Calculated results with some random noise added

approximate r2SCAN run on fcc Ni, diffusing B interstitials finished: migration barrier (in all three dimensions) = 2 eV
approximate HSE06 run on alpha-quartz SiO2 (P3221), 1NN complex of N on the O sublattice with one C atom in place of a host O atom (remark: C_O–N_O(-3) may not be converged) finished: binding energy (positive if they attract) (C_O(-2) + N_O(-1) → C_O–N_O(-3)) = -0.72 eV
approximate HSE06 run on wurtzite AlN, C on N's site finished: charge transition level (+1/0) below the conduction band minimum = 4.85 eV
approximate HSE06 run on wurtzite GaN, Be in place of one Ga atom paired with Mn at a Ga site finished: complex binding energy, Be_Ga(-1) + Mn_Ga(+1) → Be_Ga–Mn_Ga(0) = 0.64 eV
approximate r2SCAN run on zinc-blende GaP, interstitial Zn atom with charge +2 finished: rate-limiting migration barrier (in all three dimensions) = 0.5 eV
approximate HSE06 run on CuAu-I ordered InGaAs2, complex of silicon on the gallium site and interstitial hydrogen, an ordered alloy finished: association energy for Si_Ga(+1) + H_i(+1) + 2 e⁻ → Si_Ga–H_i(0) = 0.91 eV
approximate HSE06 run on HfZrO4 (Pc), nearest-neighbour configuration of the V_O defect and the Ta_Hf substitutional defect, an ordered alloy finished: binding energy, neutral complex from neutral partners = 1.2 eV
approximate HSE06 run on molybdenite (MoS2) (P63/mmc), first-neighbour pair formed by one H atom in an interstitial position and F occupying one S site finished: ε(0/-1) above the valence band maximum = 0.72 eV
approximate HSE06 run on 3C-SiC, Bi_Si with a neighbouring V_Si, q = 0, unpaired electrons: 1 (remark: The lowest form's or the saddle's largest moves, in the smaller cell and then in HSE06, add up to over 0.8 Å, so HSE06's value is less sure) finished: rate-limiting migration barrier (in all three dimensions) = 5.8 eV
approximate r2SCAN run on In2O3 (Ia-3), Be_In–V_In pair carrying total charge -4, bixbyite (remark: The guest and the vacancy have formal charges of one sign, so they may repel, and be kept together only by the definition) finished: migration energy (in all three dimensions) = 1.79 eV
approximate HSE06 run on monoclinic Ga2O3, V_Ga-H_i pair (remark: the host may rearrange around v_Ga–H_i(+1); v_Ga–H_i can rearrange into a lower defect; v_Ga can rearrange into a lower defect) finished: binding energy (positive if they attract) (v_Ga(0) + H_i(+1) → v_Ga–H_i(+1)) = 1.68 eV
approximate HSE06 run on cubic Y2O3 (Ia-3), single Al atom replacing Y paired with an interstitial H atom at nearest-neighbour distance finished: binding energy at E_F = mid-gap = 0.57 eV
approximate HSE06 run on alpha-Ge, nearest-neighbor pair of In on the Ge site and substitutional In on the Ge sublattice finished: binding energy associated with In_Ge(-1) + In_Ge(-1) → In_Ge–In_Ge(-2) = -0.64 eV
approximate HSE06 run on hafnon, HfSiO4, P on the Si site paired with P replacing a Si atom (remark: some electrons of P_Si–P_Si(-4) may be the host's own; P_Si–P_Si(-4) may not be converged; some electrons of P_Si(-3) may be the host's own) finished: reaction energy gain for P_Si(-3) + P_Si(-1) → P_Si–P_Si(-4) = 0.04 eV
approximate r2SCAN run on rhombohedral YOF, +2 state of Ti(i), unpaired electrons: 2 (remark: 1 of the search's elastic bands or relaxations gave no result, which could hide a lower path; r2SCAN's barrier changed by +0.44 eV from the smaller supercell to the larger, so it may not be converged in the cell's size; In r2SCAN the search met a form with two or more host atoms on other elements' sites, 3.8 eV under the path's top) finished: kinetic barrier to long-range diffusion (within the (0 0 1) plane) = 4.22 eV
approximate HSE06 run on hexagonal La2O3, Y on La's site (remark: a level of Y_La(-1) may be missing) finished: energy of the 0/-1 transition above the valence band top = 5.65 eV
approximate HSE06 run on zinc-blende GaAs, In on Ga's site next to a vacancy of As finished: transition level above valence band (-1/-2) = 1.06 eV
approximate HSE06 run on monoclinic HfO2, C_O-Ta_Hf complex (remark: the host may rearrange around C_O–Ta_Hf(+5); C_O–Ta_Hf(+5) may not be converged) finished: energy lowering upon pairing, C_O(+4) + Ta_Hf(+1) → C_O–Ta_Hf(+5) = -1.3 eV
approximate HSE06 run on β-Si3N4, complex of O replacing a N atom and a V_Si vacancy (remark: the host may rearrange around O_N–v_Si(0); O_N–v_Si can rearrange into a lower defect; the host may rearrange around O_N(0); v_Si can rearrange into a lower defect) finished: neutral complex dissociation energy = 5.78 eV
approximate r2SCAN run on ZrO2 (P21/c), Hf on Zr moving with a neighbouring V_Zr carrying total charge -4, monoclinic finished: migration energy (along [0 0 1]) = 3.02 eV
approximate HSE06 run on rhombohedral LaAlO3, nearest-neighbor pair of a V_Al vacancy and a Si_Al substitution (remark: the host may rearrange around Si_Al–v_Al(+2); the host may rearrange around Si_Al–v_Al(+1)) finished: depth of the +2/+1 level below the CBM = 4.25 eV
approximate r2SCAN run on BAs, Cr atom at an interstitial site in the +1 charge state, zinc-blende, unpaired electrons: 5 finished: migration energy (in all three dimensions) = 1.54 eV
approximate HSE06 run on sapphire (Al2O3), Hf_Al-Mg_Al complex finished: complex binding energy for total charge -1 = 0.38 eV
approximate HSE06 run on BN (F-43m), nearest-neighbour configuration of Be on the B sublattice and one Mg atom in place of a host B atom finished: binding energy (positive if they attract) (Be_B(-1) + Mg_B(-1) → Be_B–Mg_B(-2)) = -0.91 eV